Rough figures, taken from calculations and perturbed at random

He interstitial in Rh (Fm-3m) (fcc) was studied in approximate r2SCAN, where its long-range migration barrier (in all three dimensions) equals 0.07 eV.

Within approximate HSE06, Au substituting for Si paired with a N_Si substitution in diamond cubic Si (Fd-3m) is found to have a binding energy (positive if they attract) (Fermi level at the valence band's top) of 1.12 eV.

A Si-site vacancy neighboring a vanadium substitutional on Si in 4H-silicon carbide was studied in approximate HSE06 hybrid DFT (remark: vanadium_Si–v_Si can rearrange into a lower defect), where its transition level ε(−/2−) measured from the VBM equals 2.14 eV.

Within approximate r2SCAN, Sc migration by the vacancy mechanism in La2O3 (P-3m1) (hexagonal, on La's site, paired with a vacancy of La, charge -3) is found to have an activation energy for migration (within the (0 0 1) plane) of 1.8 eV.

Ga on Hf's site next to Y on Hf's site in Hf0.5Zr0.5O2 in hafnia's polar orthorhombic form, with Hf and Zr in alternate (001) planes was studied in approximate HSE06 (remark: some electrons of Ga_Hf–Y_Hf(-4) may be the host's own; the host may rearrange around Ga_Hf–Y_Hf(-4); some electrons of Ga_Hf(-3) may be the host's own; the host may rearrange around Ga_Hf(-3)), where its binding energy (positive if they attract) (Ga_Hf(-3) + Y_Hf(-1) → Ga_Hf–Y_Hf(-4)) equals -1.11 eV.

Within approximate r2SCAN, the interstitial Mo atom in the +3 charge state in Y3Al5O12 (Ia-3d) (garnet, unpaired electrons: 3) is found to have a migration enthalpy (in all three dimensions) of 1.73 eV.

The As_Ge-As_Ge pair in rutile GeO2 was studied in approximate HSE06, where its binding energy evaluated at mid-gap equals -0.54 eV.

C substituting for O paired with substitutional Y on the Hf sublattice in monoclinic HfO2 was studied in approximate HSE06, where its binding energy (positive if they attract) (Fermi level at mid-gap) equals 1.07 eV.

Within approximate HSE06, N substituting for O directly beside a single Ga atom replacing Sn in litharge-type SnO is found to have a Fermi-level-dependent binding energy at the conduction band's bottom of -0.23 eV.

Zn on the Ga site paired with a Ga vacancy in charge state -4 in GaP (zinc-blende) was studied in approximate r2SCAN (remark: The guest and the vacancy have formal charges of one sign, so they may repel, and be kept together only by the definition), where its diffusion barrier (in all three dimensions) equals 1.57 eV.

Within approximate HSE06, F on O's site next to F on O's site in rutile TiO2 (remark: sensitive to the host's soft mode) is found to have a transition level above valence band (+2/0) of 3.78 eV.

Substitutional Ga on the Zr site paired with Sr at a site normally held by Zr at nearest-neighbour distance in monoclinic ZrO2 was studied in approximate HSE06 (remark: the host may rearrange around Ga_Zr–Sr_Zr(0); the host may rearrange around Ga_Zr–Sr_Zr(-1)), where its transition level above valence band (0/-1) equals 0.84 eV.

As(N) diffusing via V(N) [+1] in Si3N4 (P63/m) (β-phase) was studied in approximate HSE06, where its migration enthalpy (along [0 0 1]) equals 5.16 eV.

Within approximate HSE06, a complex of Cl in place of one O atom and Si replacing a Ga atom in β-Ga2O3 is found to have a binding energy with the Fermi level at the conduction band's bottom of -0.97 eV.

Within approximate HSE06, Mn in place of one Al atom in wurtzite AlN (P63mc) is found to have a transition level above valence band (+2/+1) of 0.79 eV.

Within approximate HSE06, Ge on interstitial sites [+4] in Al2O3 (R-3c) (corundum) is found to have a hopping barrier for long-range diffusion (in all three dimensions) of 3.28 eV.

Within approximate HSE06, a nearest-neighbor pair of a F_i interstitial and substitutional aluminum on the gallium sublattice in InGaZnO4 (P2/m) (an ordered alloy) (remark: Al_Ga–F_i(+1) can rearrange into a lower defect; Al_Ga–F_i can rearrange into a lower defect) is found to have a transition level above valence band (+1/0) of 0.14 eV.

Within approximate HSE06, a C atom occupying an As site next to a Si atom occupying a Ga site in zinc-blende GaAs is found to have a binding energy (positive if they attract) (Fermi level at the valence band's top) of 0.45 eV.

Within approximate HSE06, an extra, interstitial hydrogen atom beside a zinc vacancy in wurtzite ZnO is found to have an energy released by the reaction v_Zn(0) + H_i(+1) → v_Zn–H_i(+1) of 1.34 eV.

Mobile interstitial B, q = +3 in orthorhombic YF3 was studied in approximate HSE06, where its migration barrier (along [0 1 0]) equals 1.39 eV.

Within approximate HSE06, C on P's site next to Zn on In's site in zinc-blende InP is found to have a transition level above valence band (-1/-2) of -0.33 eV.

O on N's site next to a vacancy of Si in orthorhombic Si2N2O was studied in approximate HSE06 (remark: O_N–v_Si can rearrange into a lower defect; a lower state of v_Si(+1) may be missing; v_Si can rearrange into a lower defect), where its complex binding energy with E_F at the valence band's top equals 0.81 eV.

Al on C's site next to interstitial H in cubic diamond (C) was studied in approximate HSE06, where its neutral binding energy equals 3.22 eV.

Ca in place of one Ga atom next to an In atom occupying a Ga site in wurtzite GaN (P63mc) was studied in approximate HSE06, where its neutral complex dissociation energy equals -0.2 eV.